Learned estimates of DFT results for real and hypothetical materials (not calculations)

Task: estimate the ML-HSE result for amorphous Si12Ge4Se84 (remark: a learned potential made the glass).
Answer: estimated gap without tail states 2.42 eV

Task: estimate the ML-r²SCAN+rVV10 result for amorphous Ga88Zn12 oxide (remark: a learned potential made the glass).
Answer: density 5.25 g/cm³

Task: estimate the ML-r²SCAN result for the (011) face of Sc-Fe-Tl compound Sc₆Fe₂Tl (Immm).
Answer: work function 3.54 eV

Q: What does ML-r²SCAN+rVV10 give for Rb₃Au₃Br₃Cl₄F₂ (Pmm2)?
A: The bulk modulus is 20.2 GPa.

Task: estimate the ML-HSE result for Be on B's site in Cd3HgB8O16 (P-1) (remark: further charges may be stable).
Answer: transition level above valence band (0/-1) 0.88 eV

Q: What does ML-r²SCAN give for CaCdO₂ (calcium cadmium oxide) (Pna2₁) (remark: without LO-TO splitting)?
A: The highest zone-center phonon is 518 cm-1.

Q: What does ML-r²SCAN give for NbH₂/Si (111), with Ge segregated at the interface?
A: The interface energy is 0.87 J/m².

Q: What does ML-r²SCAN give for Y2ZrMoO8 (I-4)?
A: The static dielectric constant is 21.8.

Task: estimate the ML-GGA-PBEsol result for the (103) face of Zn-Sn compound Zn₁₂Sn (I4/mmm).
Answer: work function 4.27 eV

Q: What does ML-r²SCAN give for Ti₄Au₂O (titanium gold oxide) (P2₁/m)?
A: The formation energy is -1.06 eV/atom.

Q: What does ML-r²SCAN+rVV10 give for Bi(0001) on ZrN(110) (rock salt structure) (remark: this method failed a lab check)?
A: The work of separation is 1.35 J/m².

Q: What does ML-r²SCAN give for Hf2Pd on N-terminated diamond(110)?
A: The interface energy is 3.89 J/m².

Task: estimate the ML-r²SCAN+rVV10 result for amorphous Hf50Se34Te10S6 (remark: a learned potential made the glass).
Answer: density 10.00 g/cm³

Task: estimate the ML-r²SCAN+rVV10 result for Cr₃Te₁₃Ir₃Ru₆ (Cmmm).
Answer: plasma frequency 1.72 eV

Q: What does ML-r²SCAN+rVV10 with HSE06 band edges give for an Al-on-Te substitution (AlTe) in CsYCdTe₃ (cesium yttrium cadmium telluride) (Cmcm) (growth conditions giving the lowest defect formation energy) (remark: further charges may be stable)?
A: The formation energy with Fermi level in mid gap is 2.68 eV.

Task: estimate the ML-r²SCAN+rVV10 result for CdSiS₃ (Pc) (remark: without LO-TO splitting).
Answer: highest zone-center phonon 583 cm-1

Task: estimate the ML-HSE result for S vacancy in CsNdS2 (R-3m) (remark: further charges may be stable; 4f levels left out).
Answer: transition level above valence band (+1/0) 2.90 eV

Task: estimate the ML-r²SCAN+rVV10 result for Na2(HF2)F (Immm).
Answer: hole mass 5.9 m_e

Q: What does ML-r²SCAN give for Sn₂Pb₈S₅O₅ (I-42m)?
A: The electron effective mass is 0.44 m_e.

Task: estimate the ML-r²SCAN result for CaMg4Al3 (P4/mmm).
Answer: plasma frequency 5.25 eV

Task: estimate the ML-r²SCAN+U result for Ce₃Mn₂Al₂CrO₁₃ (P-3m1).
Answer: estimated band gap 0.38 eV

Task: estimate the ML-r²SCAN result for Mo₂AlSi (molybdenum aluminum silicide) (P4mm).
Answer: formation energy -0.28 eV/atom

Q: What does ML-r²SCAN+rVV10 give for LiAlTe₅H₂ (P2₁/c)?
A: The shear modulus is 8.3 GPa.

Task: estimate the ML-r²SCAN with hybrid band edges result for amorphous DyLaO3 on GaN (remark: a learned potential made the glass; this method failed a lab check; 4f levels left out).
Answer: electron barrier 1.53 eV

Task: estimate the ML model of a learned potential result for amorphous Al58Si42 oxynitride with 29% N.
Answer: density 2.81 g/cm³

Q: What does ML-r²SCAN on a learned potential's paths give for migration of the Se interstitial in BaMgSn₂Se₆ (barium magnesium tin selenide) (I4/mcm) (path: the easiest)?
A: The migration barrier is 0.53 eV.

Task: estimate the ML-r²SCAN with HSE06's shift result for amorphous 48.9ZnO-40SiO₂-11.1K₂O (mol%) (remark: a learned potential made the glass; this method failed a lab check).
Answer: estimated Tauc gap 3.80 eV

Q: What does ML-HSE give for Pu₂MnB₄H₂O₁₁ (P2₁/m)?
A: The electronic permittivity is 3.66.

Task: estimate the ML-HSE result for Nd₂MnPuO₆ (neodymium manganese plutonium oxide) (R-3) (remark: 4f levels left out).
Answer: estimated band gap 2.21 eV

Task: estimate the ML-r²SCAN result for Hf₄PdSi (hafnium palladium silicide) (P4/mcc).
Answer: plasma frequency 2.74 eV

Task: estimate the ML-r²SCAN+rVV10 result for Na₂Ga₂Te₃S (C2).
Answer: electron effective mass 0.32 m_e

Q: What does ML-r²SCAN+rVV10 give for Sc₄SiGe₂Se₁₀ (P2/m)?
A: The estimated band gap is 0.80 eV.